ML estimates for real and hypothetical materials (not calculations)

- Ti2Pd2Au (Cmcm), (100) surface: ML-DFT (PBEsol) surface energy 1.9 J/m2
- GeMoO4(110) surface (P2/c): ML-r2SCAN+U surface energy 1.1 J/m2
- Na3Ba2NbN4(100) surface (C2/c): ML-r2SCAN meta-GGA surface energy 0.7 J/m2
- Y3Pt2Si4(01-111) surface (R-3m): ML-r2SCAN meta-GGA surface energy 1.4 J/m2
- BiGaO3(101) surface (Pnma): ML-r2SCAN+rVV10 surface energy 1.0 J/m2
- CaYAlZrO6(11-2) surface (Pc): ML-r2SCAN meta-GGA surface energy 1.5 J/m2
- Y2MnNi3(10-10) surface (P-3m1): ML-r2SCAN meta-GGA surface energy 1.5 J/m2
- CuBe2SiS4(102) surface (I-42m): ML-r2SCAN+rVV10 surface energy 0.7 J/m2